Within ML-DFT (r2SCAN), SrAg2TiS4 (space group P4bm) is found to have a bulk modulus of 46 GPa.

Ta2Ni on GaSb(001) was studied in ML-r²SCAN with HSE06 band edges (remark: this method failed a lab check), where its electron barrier equals 0.5 eV.

The (111) facet of Sc2LuNdO6 (space group #73) was studied in ML-DFT (r2SCAN) (remark: 4f levels left out), where its ionization energy equals 5.7 eV.

Within ML-r²SCAN, quasi-harmonic to first order, RuCoB2 (space group Pmmn) is found to have a mean linear thermal expansion at 300 K by r2SCAN of 7 10⁻⁶/K.